Surrogate-model predictions

We ran ML-r2SCAN+rVV10 on P63/mmc InSe(0001) on Cmc21 Cs2S3(110) and found that its ideal work of separation (W_sep) is 0.21 J/m^2.
When ScGe (001) on a LaCuO3 (10-14) substrate is calculated with ML-r2SCAN+rVV10, the ideal work of separation (W_sep) is 3.79 J/m^2.
We ran ML-r2SCAN+rVV10 on YH2 (111) on a Rb2PbCl6 (111) substrate (remark: this method failed a lab check: work of separation) and found that its ideal work of separation (W_sep) is 2.46 J/m^2.
When tetragonal MoO2 (001) on a Ta4N5 (001) substrate is calculated with ML-r2SCAN+rVV10, the ideal work of separation (W_sep) is 2.67 J/m^2.
We ran ML-r2SCAN+rVV10 on In (101) on a GaF3 (10-14) substrate (remark: this method failed a lab check: work of separation) and found that its ideal work of separation (W_sep) is 0.54 J/m^2.
When I4/m Hf5Te4(110) on P63/mmc AlTi4N3(0001) is calculated with ML-r2SCAN+rVV10, the ideal work of separation (W_sep) is 2.59 J/m^2.
We ran ML-r2SCAN+rVV10 on TlAgTe (001) on a HfSiO4 (110) substrate and found that its ideal work of separation (W_sep) is 0.37 J/m^2.
When Ti3AlC2 (0001) on a TiGe2 (111) substrate is calculated with ML-r2SCAN+rVV10, the ideal work of separation (W_sep) is 3.67 J/m^2.
We ran ML-r2SCAN+rVV10 on SrBi2Ta2O9 (100) on a PbI2 (0001) [4H polytype] substrate and found that its ideal work of separation (W_sep) is 0.27 J/m^2.
We ran ML-r2SCAN+rVV10 on I41/amd Mo2N(101) on Fm-3m Pb(100) and found that its ideal work of separation (W_sep) is 2.48 J/m^2.
We ran ML-r2SCAN+rVV10 on Co2MnSi (110) on a Bi2O2Se (112) substrate (remark: this method failed a lab check: work of separation) and found that its ideal work of separation (W_sep) is 1.38 J/m^2.
When ZrB12 (111) on a Li3Sb (111) substrate is calculated with ML-r2SCAN+rVV10 (remark: this method failed a lab check: work of separation), the ideal work of separation (W_sep) is 1.94 J/m^2.
When ScAl3 (110) on a NdRhO3 (001) substrate is calculated with ML-r2SCAN+rVV10 (remark: this method failed a lab check: work of separation), the ideal work of separation (W_sep) is 4.47 J/m^2.
We ran ML-r2SCAN+rVV10 on Ti3AlC (110) on a V (110) substrate and found that its ideal work of separation (W_sep) is 4.55 J/m^2.
When LaPt2 (110) on an YP (100) substrate is calculated with ML-r2SCAN+rVV10, the ideal work of separation (W_sep) is 2.11 J/m^2.
We ran ML-r2SCAN+rVV10 on I4/mcm Fe2B(001) on R-3c InF3(10-11) (remark: this method failed a lab check: work of separation) and found that its ideal work of separation (W_sep) is 1.53 J/m^2.
We ran ML-r2SCAN+rVV10 on NiAl (111) on a Ni3Sn4 (100) substrate and found that its ideal work of separation (W_sep) is 3.39 J/m^2.
When I4/mcm Nb5Si3(100) on Fm-3m Cs2PbCl6(100) is calculated with ML-r2SCAN+rVV10 (remark: this method failed a lab check: work of separation), the ideal work of separation (W_sep) is 1.18 J/m^2.
When Pnnm CrB4(100) on I-42d ZnSnP2(100) is calculated with ML-r2SCAN+rVV10 (remark: this method failed a lab check: work of separation), the ideal work of separation (W_sep) is 2.6 J/m^2.
When ScGe2 (001) on a PdGe (011) substrate is calculated with ML-r2SCAN+rVV10, the ideal work of separation (W_sep) is 1.82 J/m^2.
We ran ML-r2SCAN+rVV10 on SrBiO3 (10-1) on a ScNiSb (110) substrate and found that its ideal work of separation (W_sep) is 3.11 J/m^2.
When Pnma PbBr2(100) on P42/mnm MgTa2O6(100) is calculated with ML-r2SCAN+rVV10, the ideal work of separation (W_sep) is 0.51 J/m^2.
We ran ML-r2SCAN+rVV10 on Be (0001) on top of W2C (101) (ζ-Fe2N structure) (remark: this method has passed no lab check, and failed one on pairs that react) and found that its separation work is 3.6 J/m^2.
When Pd (111) on a HfS3 (001) substrate is calculated with ML-r2SCAN+rVV10 (remark: this method failed a lab check: work of separation), the ideal work of separation (W_sep) is 1.28 J/m^2.